Cs<sub>6</sub>Al<sub>2</sub>Se<sub>2</sub>S<sub>3</sub> (No. 25), native sulfur interstitial (S<sub>i</sub>) by ML-r2SCAN with HSE06 band edges (remark: further charges may be stable) => transition level above valence band (+1/0) 0.14 eV
Cd<sub>7</sub>ZnTe<sub>8</sub> (No. 216), strontium atom occupying a cadmium lattice site (Sr<sub>Cd</sub>) by ML-HSE06 (remark: further charges may be stable) => transition level above valence band (+1/0) 0.01 eV
Ga<sub>4</sub>PAs<sub>3</sub> (No. 215), antisite arsenic on the gallium sublattice (As<sub>Ga</sub>) by ML-r2SCAN+rVV10 with HSE06 band edges (remark: further charges may be stable) => transition level above valence band (+1/0) 0.84 eV
SnZrO<sub>4</sub> (No. 2), vacant oxygen site (Va<sub>O</sub>) by ML-DD-RSH-CAM (remark: further charges may be stable) => transition level above valence band (+1/0) 3.81 eV